Output of a DFT surrogate for materials that may not exist (not simulated directly).

Q: What does ML-r2SCAN meta-GGA give for Au5V4N3 (P-6m2)?
A: The heat of formation is -0.7 eV per atom.

Task: estimate the ML-r²SCAN+rVV10 with HSE06 band edges result for the Li2CO3(001)/Zn(0001) interface.
Answer: φ_Bn 3.6 eV

Task: estimate the ML-r2SCAN meta-GGA result for non-crystalline B0.72In0.28O1.15N0.24 (remark: a learned potential made the glass).
Answer: static dielectric constant 8

Task: estimate the ML-r²SCAN+rVV10 result for Na(110) on ZrO2(210) (polar orthorhombic hafnia structure) (remark: this method failed a lab check).
Answer: work of separation (WoS) 0.9 J/m2

Task: estimate the ML-r²SCAN+rVV10 with HSE06 band edges result for the Bi(01-12)/monolayer WS2 contact (remark: this method failed a lab check).
Answer: φ_Bn 0.5 eV

Q: What does ML-r²SCAN on a learned potential's paths give for W vacancy diffusion in Al3W5 (Cmmm) (path: the easiest)?
A: The E_m is 2.5 eV.

Q: What does ML-r2SCAN meta-GGA give for a dilute Ca solute in La (P63/mmc)?
A: The enthalpy of solution from the pure element is 0.2 eV.

Q: What does an ML model of a learned potential give for non-crystalline Si0.74Al0.26O0.99N0.58?
A: The dens. is 2.7 g/cm^3.

Q: What does ML-r2SCAN meta-GGA give for Ti3CaSrBaO9 (R-3)?
A: The optical dielectric constant calculated with r2SCAN is 5.0.

Q: What does ML-HSE06 + SOC give for InP/ZnxCd1−xSe (x = 0.5) grown on In0.625Al0.375As(001) (remark: this method failed a lab check)?
A: The valence-band edge of InP above that of Zn0.5Cd0.5Se is 0.4 eV.

Task: estimate the ML-r²SCAN+rVV10 with HSE06 band edges result for MgSiAs2(100) (I-42d) on a Mg4Ta2O9(0001) (P-3c1) substrate.
Answer: valence-band edge of MgSiAs2 above that of Mg4Ta2O9 3.0 eV

Q: What does ML-r²SCAN with HSE06 band edges give for a NbH2 contact to ZnO(10-10) (remark: this method failed a lab check)?
A: The φ_Bn is 0.0 eV.